formula, symmetry, functional, result
Y5Sc5ZnIrRh8, I-4c2, ML-r²SCAN, Poisson's ratio σ 0.35
C₁₀H₁₄Sb₂CdF₄N₂O₄, P1̄, ML-r2SCAN+rVV10, estimated hydrostatic deformation potential of the lowest direct gap (dE/d ln V) 2.1 eV